Learned estimates of DFT results for possibly hypothetical materials.

Within an ML model of the study of adsorption in HSE06 (starting from r2SCAN's structures), a (001)-oriented surface of Pt₄AuB₄ (#71) is found to have an adsorption energy of S by HSE06 of -0.8 eV.

Within ML-r2SCAN meta-GGA, the (100) surface of Mn3Ru6Sn2Sb (Pm-3n) is found to have an adsorption energy of H by r2SCAN of -0.8 eV.

A (101̄1)-oriented surface of Co₃S₈ (#148) was studied in ML-RPBE, where its adsorption energy of C by RPBE equals 3.3 eV.

Within ML-r2SCAN meta-GGA, a (112̄2)-oriented surface of Mg₃GaAl₈ (#156) is found to have an adsorption energy of OH by r2SCAN of -1.5 eV.